Fe$_4$Tc(110) surface (Fmmm, orthorhombic) by ML-DFT (r2SCAN) → surface energy 2.68 J m⁻²
MgO$_6$SiW(11$\bar{2}$2) surface (P312, trigonal) by ML-DFT (r2SCAN) → surface energy 0.90 J m⁻²
BaO$_2$Zn(010) surface (Fmmm, orthorhombic) by ML-DFT (r2SCAN) → surface energy 0.78 J m⁻²
B$_2$Ru$_5$WY$_2$(310) surface (P4/mbm, tetragonal) by ML-DFT (r2SCAN) → surface energy 2.43 J m⁻²
HfN$_4$O$_8$TiV$_4$(101) surface (P2$_1$, monoclinic) by ML-DFT (r2SCAN) → surface energy 0.96 J m⁻²
CuGeSbTe$_4$Zn(114) surface (I$\bar{4}$, tetragonal) by ML-r2SCAN+rVV10 → surface energy 0.39 J m⁻²
Ca$_2$Mg(102) surface (P4/nmm, tetragonal) by ML-DFT (r2SCAN) → surface energy 0.60 J m⁻²
CuFe$_2$InSe$_4$(101) surface (I$\bar{4}$2m, tetragonal) by ML-DFT (r2SCAN) → surface energy 0.47 J m⁻²
KO$_6$TaTe(101) surface (Imma, orthorhombic) by ML-DFT (r2SCAN) → surface energy 1.14 J m⁻²
HoInLa$_2$(111) surface (F$\bar{4}$3m, cubic) by ML-r2SCAN+rVV10 → surface energy 1.04 J m⁻²
AlSbTa$_6$(221) surface (Pm$\bar{3}$, cubic) by ML-DFT (PBEsol) → surface energy 2.29 J m⁻²
Pt$_3$Te$_8$(0001) surface (R$\bar{3}$m, rhombohedral) by ML-r2SCAN+rVV10 → surface energy 0.27 J m⁻²
Ca$_3$CsF$_3$I$_6$Pb(001) surface (Pm, monoclinic) by ML-r2SCAN+rVV10 → surface energy 0.15 J m⁻²
Mo$_2$PbS$_4$(001) surface (P$\bar{1}$, triclinic) by ML-DFT (r2SCAN) → surface energy 0.23 J m⁻²
PtSi$_3$Sr(101) surface (I4mm, tetragonal) by ML-DFT (r2SCAN) → surface energy 1.07 J m⁻²
K$_2$O$_{12}$Te$_3$Th(011) surface (Pnma, orthorhombic) by ML-DFT (r2SCAN) → surface energy 0.93 J m⁻²
GaV$_2$Zn(331) surface (Fm$\bar{3}$m, cubic) by ML-DFT (r2SCAN) → surface energy 1.88 J m⁻²
As$_3$Ba$_5$FS$_{12}$(0001) surface (P6$_3$/m, hexagonal) by ML-DFT (r2SCAN) → surface energy 0.31 J m⁻²
Ge$_6$Mg$_7$Pr$_4$(001) surface (C2/m, monoclinic) by ML-DFT (PBEsol) → surface energy 0.92 J m⁻²
MgO$_4$SrZn$_2$(101) surface (I$\bar{4}$2m, tetragonal) by ML-r2SCAN+rVV10 → surface energy 1.24 J m⁻²
Os$_4$Pb$_3$Sc$_6$Te$_4$W$_2$(112) surface (P$\bar{4}$m2, tetragonal) by ML-DFT (r2SCAN) → surface energy 1.22 J m⁻²
Li$_3$O$_{10}$Sn$_5$(01$\bar{1}$) surface (P1, triclinic) by ML-r2SCAN+U → surface energy 0.64 J m⁻²
LiNZn(011) surface (Pnma, orthorhombic) by ML-DFT (r2SCAN) → surface energy 0.93 J m⁻²
ZrCr6Ge6 (P6/mmm), (10-12) surface by ML-DFT (r2SCAN) → surface energy 1.60 J m⁻²